Surrogate-model predictions

compound; method; remark; work of separation (WoS) [J/m²]
PrPt2(110)/NaCl(110) interface; ML-r2SCAN+rVV10; this method failed a lab check: work of separation; 0.85
P63/mcm Zr5Si3(0001) on F-43m InP(111)A; ML-r2SCAN+rVV10; this method failed a lab check: work of separation; 2.83
R-3m RbErS2(10-11) on P42/mnm ZnF2(100); ML-r2SCAN+rVV10; -; 0.84
I4/mmm WSi2(101) on P3m1 CuScS2(11-20); ML-r2SCAN+rVV10; this method failed a lab check: work of separation; 1.39
SrGa4(112)/YNiSb(110) interface; ML-r2SCAN+rVV10; this method failed a lab check: work of separation; 1.64
cubic C(110)/Rb2PtS2(011) interface; ML-r2SCAN+rVV10; -; 0.64
CoSi2(110)/La4Ti3O12(10-14) interface; ML-r2SCAN+rVV10; this method failed a lab check: work of separation; 1.06
Pm-3m BaMoO3(100) on Fddd TiSi2(010); ML-r2SCAN+rVV10; -; 2.44
CuTe(001)/RuO2(100) interface; ML-r2SCAN+rVV10; -; 0.35
hexagonal La(0001)/Na2HgO2(001) interface; ML-r2SCAN+rVV10; this method failed a lab check: work of separation; 3.82
Pm-3m LaPb3(110) on C2/m SrBi2O4(100); ML-r2SCAN+rVV10; this method failed a lab check: work of separation; 0.74
WC(10-10)/SrHfO3(101) interface; ML-r2SCAN+rVV10; this method failed a lab check: work of separation; 1.52